Formula & Symmetry & Functional & Remark & Result \\
\hline
Ti4ZnSb & #132 & ML-r²SCAN & - & absorption of a small sphere in water (700 to 1350 nm) 4.60 μm²/μm³ \\
TiCuGe2 & P4/nmm & ML-r²SCAN & - & interband ε2 (3 eV) 17.9 \\
SrLa2Mg6Ge6 & #139 & ML-r²SCAN & - & elastic constant (C13) 32 GPa \\
Ni (001) deposited on NiSi (210) (MnP type) & - & ML-r2SCAN+rVV10 & - & spacing 1.42 Å \\
BaLaYGa2Si3 & #47 & ML-r²SCAN & - & reflectance (633 nm) 44.4 % \\
Ba4Nb12Ag2Pd2Au3 & #8 & ML-r²SCAN & - & states at the Fermi level 0.76 per eV per atom \\
GdPt2P2 & #129 & ML-r²SCAN & - & permittivity at 633 nm (ε1) 4.3 \\
HfRh3 contact to Si (001), with interfacial Pt & - & ML-r2SCAN with HSE06 band edges & this method failed a lab check & hole barrier 0.48 eV \\